Cs₂CaO₂ (space group No. 14) was studied in ML-r2SCAN shifted to the HSE06 gap, where its estimated onset above band gap equals 0.355 eV.

Within ML-r2SCAN shifted to the HSE06 gap, BaSrZnO₃ (space group No. 63) is found to have an estimated onset above band gap of 0.088 eV.

Within ML-r2SCAN shifted to the HSE06 gap, CsKClF (space group No. 189) is found to have an estimated onset above band gap of 0.100 eV.

MnHgCl₆ (space group No. 12) was studied in ML-r2SCAN shifted to the HSE06 gap, where its estimated onset above band gap equals 0.158 eV.

Within ML-r2SCAN+rVV10 shifted to the HSE06 gap, Li16H12CdN6O4 (space group C2/c) is found to have an estimated onset above band gap of 0.142 eV.

C₁₀H₈BaCl₄N₂ (space group No. 14) was studied in ML-r2SCAN+rVV10 shifted to the HSE06 gap, where its estimated onset above band gap equals 0.077 eV.

CsCr₅O₈ (space group No. 70) was studied in ML-r2SCAN+U shifted to the HSE06 gap, where its estimated onset above band gap equals 0.148 eV.

TiHgTe₆ (space group No. 12) was studied in ML-r2SCAN+rVV10 shifted to the HSE06 gap, where its estimated onset above band gap equals 0.209 eV.

Ba₃Ta₂Ti₂Ag₂O₁₂ (space group No. 4) was studied in ML-r2SCAN+U shifted to the HSE06 gap, where its estimated onset above band gap equals 0.410 eV.

Se₁₁H₁₂F₂N₂OS₂ (space group No. 2) was studied in ML-r2SCAN+rVV10 shifted to the HSE06 gap, where its estimated onset above band gap equals 0.101 eV.

LaCrPoO6 (space group P-31c) was studied in ML-r2SCAN shifted to the HSE06 gap, where its estimated onset above band gap equals 0.132 eV.

Cs₁₈In₃Ga₃Pt₁₂Se₂ (space group No. 2) was studied in ML-r2SCAN+rVV10 shifted to the HSE06 gap, where its estimated onset above band gap equals 0.211 eV.

C11H9Cl2Sr3O5 (space group P-1) was studied in ML-r2SCAN+rVV10 shifted to the HSE06 gap, where its estimated onset above band gap equals 0.073 eV.

Within ML-r2SCAN+rVV10 shifted to the HSE06 gap, Si₆H₇IN₂S (space group No. 2) is found to have an estimated onset above band gap of 0.175 eV.

Bi₂ZnLaO₆ (space group No. 1) was studied in ML-r2SCAN+U shifted to the HSE06 gap, where its estimated onset above band gap equals 0.207 eV.

Within ML-r2SCAN+U shifted to the HSE06 gap, CeBrF2 (space group Cmcm) is found to have an estimated onset above band gap of 0.172 eV.

Within ML-r2SCAN+U+rVV10 shifted to the HSE06 gap, MnGa₂Cl₈ (space group No. 12) is found to have an estimated onset above band gap of 0.399 eV.

Within ML-r2SCAN+rVV10 shifted to the HSE06 gap, C₆H₁₁N₃O₃ (space group No. 4) is found to have an estimated onset above band gap of 0.084 eV.

Rb₃EuF₇ (space group No. 8) was studied in ML-r2SCAN shifted to the HSE06 gap, where its estimated onset above band gap equals 0.026 eV.

NiSnO₂ (space group No. 194) was studied in ML-r2SCAN shifted to the HSE06 gap, where its estimated onset above band gap equals 0.601 eV.

Within ML-r2SCAN+rVV10 shifted to the HSE06 gap, AgCaCl6 (space group C2/m) is found to have an estimated onset above band gap of 0.066 eV.

Within ML-r2SCAN shifted to the HSE06 gap, CdSi(BO₃)₂ (space group No. 148) is found to have an estimated onset above band gap of 0.544 eV.

Within ML-r2SCAN+U shifted to the HSE06 gap, CaInF5 (space group C2/c) is found to have an estimated onset above band gap of 0.435 eV.

La(SeO₃)Cl (space group No. 61) was studied in ML-r2SCAN+rVV10 shifted to the HSE06 gap, where its estimated onset above band gap equals 0.053 eV.

Within ML-r2SCAN+rVV10 shifted to the HSE06 gap, HfF4·3H2O (space group P21/c) is found to have an estimated onset above band gap of 0.115 eV.

Within ML-r2SCAN shifted to the HSE06 gap, HoGeF₇ (space group No. 4) (remark: 4f levels left out) is found to have an estimated onset above band gap of 0.338 eV.

Within ML-r2SCAN shifted to the HSE06 gap, Li₄Tl₂W₃Se₁₂ (space group No. 2) is found to have an estimated onset above band gap of 0.160 eV.

K₂TlSbBr₆ (space group No. 225) was studied in ML-r2SCAN+rVV10 shifted to the HSE06 gap, where its estimated onset above band gap equals 0.052 eV.

Se16H10F2Cl2 (space group P21/c) was studied in ML-r2SCAN+rVV10 shifted to the HSE06 gap, where its estimated onset above band gap equals 0.123 eV.

Within ML-r2SCAN+U shifted to the HSE06 gap, In₂UBr₅ (space group No. 62) is found to have an estimated onset above band gap of 0.101 eV.

Within ML-r2SCAN shifted to the HSE06 gap, CaP₂ (space group No. 14) is found to have an estimated onset above band gap of 0.356 eV.

CsYZnTe₃ (space group No. 63) was studied in ML-r2SCAN+rVV10 shifted to the HSE06 gap, where its estimated onset above band gap equals 0.167 eV.